Estimated by a model fitted to DFT

| crystal | theory | remark | W_sep [J m⁻²] |
|---|---|---|---|
| Pm-3n Mo3Ge(100) on I4/mmm ZrH2(112) | surrogate r2SCAN+rVV10 | - | 3.83 |
| film of P4/mmm NbRu(101) on Fm-3m NaH(100) | surrogate r2SCAN+rVV10 | this method failed a lab check: work of separation | 1.21 |
| film of Immm Nb3B4(001) on I4/mmm Ca2ZnN2(001) | surrogate r2SCAN+rVV10 | this method failed a lab check: work of separation | 1.58 |
| Ama2 Sr2SnS4(100) on R-3c LaAlO3(11-20) | surrogate r2SCAN+rVV10 | - | 0.75 |
| film of Fm-3m Th(111) on I4/mcm V5Si3(101) | surrogate r2SCAN+rVV10 | - | 3.14 |
| film of P63/mmc MoSe2(0001) on R-3m RbNdSe2(0001) | surrogate r2SCAN+rVV10 | - | 0.29 |
| La(001) deposited on V2C(111) (ζ-Fe2N structure) | surrogate r2SCAN+rVV10 | this method has passed no lab check, and failed one on pairs that react | 2.86 |
| film of Fm-3m Ag(111) on P63/mmc CuS(0001) | surrogate r2SCAN+rVV10 | - | 1.32 |
| Cmmm BiTi8O7(010) on Fm-3m BaF2(111) | surrogate r2SCAN+rVV10 | this method failed a lab check: work of separation | 0.87 |
| film of Fm-3m Co2FeAl(110) on Fm-3m MgO(100) | surrogate r2SCAN+rVV10 | this method failed a lab check: work of separation | 0.81 |
| film of I41/amd BaCu2O2(001) on P4/nmm NdOCl(001) | surrogate r2SCAN+rVV10 | - | 0.6 |
| film of P63/mmc La(0001) on R-3m RbHoSe2(10-14) | surrogate r2SCAN+rVV10 | this method failed a lab check: work of separation | 1.11 |